Surrogate-model predictions

[ML-predicted HSE06] MgO, Mn_i–Hf_Mg: binding energy for Hf_Mg⁺ + Mn_i⁰ ⇌ (Hf_Mg–Mn_i)⁺ (positive = bound) = 0.89 eV
[ML-predicted HSE06] anatase (TiO2), P_Ti–N_O: binding energy for EF = Ev + Eg/2 (positive = bound) = 0.8 eV
[ML-estimated HSE06] InGaZnO4 (#10), Si_Zn–Re_Ga, compositionally ordered alloy: binding energy for Re_Ga⁺ + Si_Zn²⁺ ⇌ (Re_Ga–Si_Zn)³⁺ (positive = bound) = -0.56 eV
[surrogate HSE06] InP, Mg_In–Ga_In: binding energy for Ga_In⁰ + Mg_In⁻ ⇌ (Ga_In–Mg_In)⁻ (positive = bound) = -0.01 eV
[ML-estimated HSE06] GaAs, Vac_Ga–As_Ga: binding energy for neutral pair from neutral constituents (positive = bound) = 1.97 eV
[ML-HSE06] alpha-quartz SiO2, Sn_Si–Ga_Si: binding energy for EF = Ev + Eg/2 (positive = bound) = -0.05 eV
[ML-estimated HSE06] monoclinic HfO2 (#14), N_i–Si_O: binding energy for Si_O⁰ + N_i⁻ ⇌ (Si_O–N_i)⁻ (positive = bound) = 2.55 eV
[estimated HSE06] C (Fd-3m), N on C's site next to Pt on C's site: binding energy for n-type limit, EF = Ec (positive = bound) = 2.43 eV
[ML-HSE06] wurtzite BeO (#186), Zr_Be–Ta_Be: binding energy for Ta_Be³⁺ + Zr_Be²⁺ ⇌ (Ta_Be–Zr_Be)⁵⁺ (positive = bound) = -3.21 eV
[estimated HSE06] HfZrO4 (#7), Sc_Hf–Ag_Zr, compositionally ordered alloy: binding energy for Ag_Zr²⁻ + Sc_Hf⁻ ⇌ (Ag_Zr–Sc_Hf)³⁻ (positive = bound) = -0.11 eV
[surrogate HSE06] tetragonal SrTiO3 (#140), Cu_i–Sc_Sr: binding energy for Sc_Sr⁰ + Cu_i⁺ ⇌ (Sc_Sr–Cu_i)⁺ (positive = bound) = 0.29 eV
[surrogate HSE06] β-Si3N4 (#176), K_Si–C_Si: binding energy for neutral pair from neutral constituents (positive = bound) = 2.25 eV